Learned estimates of DFT results (not simulated directly):

Within ML-BEEF-vdW, on RPBE's structures, a (110) slab of HfIr (space group Pm-3m, cubic) is found to have a BEEF-vdW nitrogen adsorption energy E_ads of -1.31 eV.
A (011) slab of CoNi6 (space group Immm, orthorhombic) was studied in an ML model of the study of adsorption in HSE06+D4 (starting from r2SCAN's structures), where its O adsorption energy (HSE06+D4) equals -0.07 eV.
A (102) slab of La2Zn2Sn (space group P4/mbm, tetragonal) was studied in ML-r²SCAN, where its r²SCAN adsorption energy of CO equals -1.52 eV.
A (11-20) slab of Ti2VSn2C2 (space group P-3m1, trigonal) was studied in an ML model of the study of adsorption in HSE06 (starting from r2SCAN+rVV10's structures), where its HSE06 adsorption energy of CO equals -1.59 eV.
Within an ML model of the study of adsorption in HSE06 (starting from r2SCAN's structures), a (001) slab of Ba2V2O7 (space group C2/m, monoclinic) is found to have a HSE06 adsorption energy of CO of -0.06 eV.
Within ML-RPBE, a (100) slab of Ge (space group Fm-3m, cubic) is found to have an O adsorption energy (RPBE) of 0.42 eV.
The (110) surface of La3Ge (space group I-4) was studied in an ML model of the study of adsorption in HSE06 (starting from r2SCAN's structures), where its H adsorption energy (HSE06) equals -0.94 eV.
Within ML-r²SCAN, the (100) surface of ScPt3 (space group Pmmn) is found to have a r²SCAN adsorption energy of NH3 of -1.22 eV.
Within ML-r²SCAN, a (010) slab of TaMoRu5W (space group Fmm2, orthorhombic) is found to have a meta-GGA (r2SCAN) adsorption energy for *H of -0.86 eV.
Within ML-RPBE, a (010) slab of Ca2TiSe4 (space group Cmmm, orthorhombic) is found to have a Cl adsorption energy (RPBE) of -0.03 eV.
A (321) slab of Ba5Pd2Ag (space group I4/mcm, tetragonal) was studied in ML-RPBE, where its E_ads of CH3 (RPBE) equals 0.51 eV.
Within an ML model of the study of adsorption in HSE06+D4 (starting from r2SCAN's structures), a (10-17) slab of Pd3InSb8 (space group R-3, rhombohedral) is found to have a H adsorption energy (HSE06+D4) of 0.04 eV.
A (121) slab of SeWO4 (space group Immm, orthorhombic) was studied in ML-RPBE, where its E_ads of CO (RPBE) equals -0.41 eV.
Within ML-RPBE, a (001) slab of CaEu2NbO6 (space group P21/c, monoclinic) is found to have a N adsorption energy (RPBE) of 1.61 eV.
Within ML-RPBE, a (110) slab of Co2MgSn (space group Fm-3m, cubic) is found to have a Cl adsorption energy (RPBE) of -1.47 eV.
The (101) surface of GeMo2Ga4 (space group I4/mmm) was studied in ML-r²SCAN, where its meta-GGA (r2SCAN) adsorption energy for *Cl equals -1.25 eV.
Within ML-RPBE, a (10-12) slab of BaSn2Br6 (space group P-31m, trigonal) is found to have a C adsorption energy (RPBE) of 4.80 eV.
A (0001) slab of Na4Pr4Ge3Pb (space group P63/mmc, hexagonal) was studied in ML-r²SCAN, where its meta-GGA (r2SCAN) adsorption energy for *Cl equals -2.68 eV.
Within ML-RPBE, a (203) slab of VGeAs (space group C2/m, monoclinic) is found to have an O adsorption energy (RPBE) of -0.42 eV.
Within ML-r²SCAN, a (11-2) slab of V5N4 (space group C2/m, monoclinic) is found to have a meta-GGA (r2SCAN) adsorption energy for *H of -0.48 eV.
Within an ML model of the study of adsorption in HSE06+D4 (starting from r2SCAN's structures), a (10-14) slab of In2SbSe (space group R-3m, rhombohedral) is found to have an O adsorption energy (HSE06+D4) of 1.06 eV.
A (10-1) slab of Ag2HgSnO2S2 (space group P21/c, monoclinic) was studied in an ML model of the study of adsorption in HSE06+D4 (starting from r2SCAN's structures), where its H adsorption energy (HSE06+D4) equals -0.46 eV.
The (114) surface of Zr5Ta5As6C2 (space group I4/mmm) was studied in an ML model of the study of adsorption in HSE06 (starting from r2SCAN's structures), where its Cl adsorption energy (HSE06) equals -2.47 eV.
Within ML-RPBE, the (210) surface of Al10Zn5Ni3Se2 (space group Fm-3m) is found to have an E_ads of OH (RPBE) of -1.23 eV.
Within an ML model of the study of adsorption in HSE06 (starting from r2SCAN's structures), a (01-11) slab of ScHf4N (space group P-3m1, trigonal) is found to have a HSE06 adsorption energy of CO of -3.84 eV.
Within ML-BEEF-vdW, on RPBE's structures, a (110) slab of La2SrB18 (space group P4/mmm, tetragonal) is found to have a BEEF-vdW sulfur adsorption energy E_ads of -2.43 eV.
Within ML-BEEF-vdW, on RPBE's structures, a (11-20) slab of Cu3WSe5 (space group P63/mmc, hexagonal) is found to have a BEEF-vdW hydrogen adsorption energy E_ads of -0.08 eV.
Within an ML model of the study of adsorption in HSE06 (starting from r2SCAN's structures), the (100) surface of KMnPO4 (space group P-1) is found to have a HSE06 adsorption energy of CO of -0.10 eV.
Within ML-RPBE, a (001) slab of Co2ZnGa (space group I4/mmm, tetragonal) is found to have a N adsorption energy (RPBE) of -0.37 eV.
Within ML-RPBE, a (100) slab of Zr7Ta4TiS18 (space group P-1, triclinic) is found to have a S adsorption energy (RPBE) of -1.06 eV.
Within ML-RPBE, a (001) slab of ordered IrSn0.0625Si0.9375 (space group Cm, monoclinic) is found to have a S adsorption energy (RPBE) of -0.74 eV.
Within ML-RPBE, a (102) slab of C9H17B9FeO2 (space group P-1, triclinic) is found to have a H adsorption energy (RPBE) of 0.37 eV.